* Gd4O7 (space group P-1, No. 2): ML-r2SCANh estimated energy band gap 4.75 eV
* SrZr3O4F6 (space group Fm-3m): ML-r²SCAN effective mass of electrons 3.5 m_e
* ordered CaTe0.2S0.8 (space group I-4m2, No. 119): ML-r2SCAN+rVV10 effective hole mass 0.80 m_e
* YCs2SbTe4 (space group I-43m, No. 217): ML-r2SCAN+rVV10 effective hole mass 1.05 m_e
* NaF3 (space group R-3m, No. 166): ML-r²SCAN static dielectric constant κ 6.6
* YSb/β-Ga2O3(010) Schottky junction: ML-r²SCAN interfacial energy -1.28 J/m^2
* P4/nmm TmOI(001) with a P6_3/mmc Ti3Al(10-10) overlayer: ML-r2SCAN+rVV10 with HSE06 band edges (remark: this method failed a lab check; 4f levels left out) n-type Schottky barrier 0.64 eV
* Cu2Pb5Sr2Se8 (space group P-1, No. 2): ML-HSE estimated energy band gap 1.37 eV